Estimated by a model fitted to DFT

4H-CSi, tin hopping between interstitial positions, 4+ charge state by surrogate HSE06 → migration barrier 3.6 eV
monoclinic HfO$_2$ [P2$_1$/c], Ag$_{Hf}$–Mg$_{Hf}$ center by ML-HSE06 (remark: shallow levels aren't counted) → E(0/−) - E$_{VBM}$ 0.84 eV
α-Al2O3 [R-3c], S on O's site next to a vacancy of Al by ML-HSE06 (remark: shallow levels aren't counted) → E(5+/4+) - E$_{VBM}$ 0.08 eV